All results below come from a machine-learned surrogate that estimates what the named method would give; none is a calculation or measurement. Some random noise has been added.

Result for interstitial Mn at the plane of contact between Tm (hcp) and SiGe(001) (remark: an idealized interface), estimated r2SCAN level, best-site segregation energy: -1.96 eV.
Result for TiN(001) on rock salt-type TaN(110) with H at a dose of 9.2e14 cm^-2 between them (remark: not checked against measurements), estimated r2SCAN level, relaxed separation work: 0.5 J/m².
The table lists the estimated r2SCAN+rVV10 relaxed adhesion energy (work per area to split the interface, minimized over which surface keeps the impurity) for K(110) in contact with YB6(111) across an interface containing an amount of Al equivalent to 3.00 ML (remark: this method has passed no lab check, and failed one on pairs that react) as 1.2 J/m².
For Sb on N's site next to interstitial F in Si2N2O (Cmc21), estimated HSE06 gives the binding energy (positive if they attract) (between neutral defects) as 1.1 eV.
For the attachment energy (one extra neutral interstitial joining a neutral cluster, positive if bound) of the defect in diamond cubic Si (Fd-3m, no. 227) made by adding an interstitial Li atom to a dopant-vacancy complex of composition AsV, estimated HSE06 yields about 1.7 eV.
The table lists the estimated r2SCAN relaxed separation work for Mg(0001) deposited over N at a coverage of 0.40 ML on baddeleyite-type HfO2(-111) (remark: not checked against measurements) as 1.79 J/m².
In this work, the impurity-modified work of separation for an overlayer of Pd(001) on corundum-type Al2O3(11-20) with Cl impurities at 5.6e14 cm⁻² at the buried interface (remark: not checked against measurements) at the estimated r2SCAN level is 0.17 J/m².
With exchange and correlation described by estimated r2SCAN+rVV10, the interfacial work of separation (both surfaces relaxed, impurity retained by the one that binds it more strongly) for an interface holding 12.5 S atoms per square nanometre between Ru(0001) and MgO(001) (remark: this method failed a lab check: a work of adhesion's change between two substrates) is 0.53 J/m².
System: an extra Zn atom between lattice sites at the boundary between Si(110) and a film of Ti3Pt5 (remark: an idealized interface); functional: estimated r2SCAN; segregation energy per atom (most stable interface position minus a position inside the semiconductor): -2.1 eV.
According to estimated r2SCAN+rVV10, the impurity-modified work of separation for a film of Ni(111) on polar orthorhombic hafnia-type ZrO2(100) with Al at 1/2 monolayer coverage at the interface (remark: this method failed a lab check: a work of adhesion's change between two substrates) equals 1.9 J/m².
In the estimated HSE06 description of the Ag_i defect bound to a single C4V defect in diamond cubic Si (Fd-3m, no. 227) (remark: all defects neutral), the incremental interstitial binding energy is 3.5 eV.
Entry for the TiAl(101)/tetragonal zirconia-type HfO2(101) junction incorporating 2/3 ML of Ti (remark: this method failed a lab check: a work of adhesion's change between two substrates): estimated r2SCAN+rVV10 relaxed film-substrate work of separation = 3.0 J/m².
For substitutional Sn adjacent to substitutional S in Si, estimated HSE06 gives the binding energy (positive if they attract) (between neutral defects) as 0.7 eV.
When an interstitial W atom at the boundary between Si(110) and a film of PtGe2 (CaCl2 type) (remark: an idealized interface) is treated with estimated r2SCAN, the interface segregation energy (lowest-energy interface site minus semiconductor bulk site) is about -2.8 eV.
For the work of adhesion (energy per area to part the interface into relaxed surfaces, leaving the impurity where the energy is lower) for NbC(001) coated with Mo(110), with 5.0 atoms/nm² of C at the boundary (remark: not checked against measurements), the estimated r2SCAN value is 2.5 J/m².
For the work of separation (relaxed, with the impurity staying on whichever surface gives the lower energy) for an overlayer of TiN(001) on PtSi(111) with 1.3e15 atoms/cm² of H at the buried interface (remark: this method has passed no lab check, and failed one on pairs that react), the estimated r2SCAN+rVV10 value is about 0.40 J/m².
